BaCo–amorphous HfO2 interface by ML-r²SCAN (remark: a learned potential made the glass; this method failed a lab check) → eWF 3.27 eV
VTa–amorphous Al2O3 interface by ML-r²SCAN (remark: a learned potential made the glass; this method failed a lab check) → eWF 3.82 eV
crystalline Mo3Be–amorphous ZrO2 interface by ML-r²SCAN (remark: a learned potential made the glass; this method failed a lab check) → eWF 3.93 eV
Ca3Ba–amorphous HfSiO4 interface by ML-r²SCAN (remark: a learned potential made the glass; this method failed a lab check) → eWF 3.62 eV
Ir3Co on amorphous HfSiO4 with 4.5 O/nm² between them by ML-r²SCAN (remark: a learned potential made the glass; this method failed a lab check) → eWF 5.71 eV
largely disordered Ni3Hf on amorphous ZrO2 with 7 O/nm² between them by ML-r²SCAN (remark: a learned potential made the glass; this method failed a lab check) → eWF 4.03 eV
crystalline CrMnC2 on amorphous HfO2 by ML-r²SCAN (remark: a learned potential made the glass; this method failed a lab check) → eWF 4.57 eV
MgSn–amorphous ZrO2 interface by ML-r²SCAN (remark: a learned potential made the glass; this method failed a lab check) → eWF 3.58 eV
InSi–amorphous HfO2 interface by ML-r²SCAN (remark: a learned potential made the glass; this method failed a lab check) → eWF 3.93 eV
crystalline Tc–amorphous ZrO2 interface by ML-r²SCAN (remark: a learned potential made the glass; this method failed a lab check) → eWF 4.24 eV
crystalline ZrTi–amorphous Al2O3 interface by ML-r²SCAN (remark: a learned potential made the glass; this method failed a lab check) → eWF 3.61 eV
LuSn–amorphous HfO2 interface by ML-r²SCAN (remark: a learned potential made the glass; this method failed a lab check) → eWF 3.32 eV
MoSr on amorphous ZrO2 by ML-r²SCAN (remark: a learned potential made the glass; this method failed a lab check) → eWF 3.56 eV
NbZr–amorphous ZrO2 interface by ML-r²SCAN (remark: a learned potential made the glass; this method failed a lab check) → eWF 3.78 eV
MgZn–amorphous ZrO2 interface, interfacial oxygen 2 nm⁻² by ML-r²SCAN (remark: a learned potential made the glass; this method failed a lab check) → eWF 3.55 eV
MoHf on amorphous ZrO2 by ML-r²SCAN (remark: a learned potential made the glass; this method failed a lab check) → eWF 3.78 eV